# Values estimated by a neural network for materials that may not exist (not simulated directly)

We ran an ML model of a dielectric-dependent hybrid + SOC on the junction between PbHfO3 and Y0.5Bi0.5ScO3, pseudomorphic on PbZr0.25Hf0.75O3(001) (remark: this method failed a lab check) and found that its conduction-band edge of Y0.5Bi0.5ScO3 above that of PbHfO3 is 0.50 eV.